A fitted model's guesses

ML-r²SCAN+rVV10 gives ML GeS supported on Cu(100) a unrelaxed work of separation of 1.27 J/m².